Formula & Space group & Theory & Result \\
\hline
Sc3Ta2TiN6 & C2/m & ML-r2SCAN meta-GGA & reflectance (450 nm) 42.2 % \\
Zn5Ca6Si & Cmmm & ML-r2SCAN meta-GGA & permittivity at 633 nm (ε1) -5.6 \\